1. Ba4 Cu1 O12 W2 Y1 in #14: ML-hybrid DFT (HSE06) estimated energy gap 2.1 eV
2. Ag3 Se2 Te4 in #156: ML-r2SCAN+rVV10 estimated energy gap 0.0 eV
3. Rh in #194, dilute-limit Cu incorporation: ML-DFT (r2SCAN) solution energy referenced to the solute's elemental chemical potential 0.3 eV
4. Co1 H12 N6 O3 S15 in #2: ML-hybrid DFT (HSE06) estimated energy gap 3.2 eV